1. C16Li6O8Pb2 in C2/m: ML-r2SCAN and r2SCAN+rVV10 ε<sub>s</sub> 10.8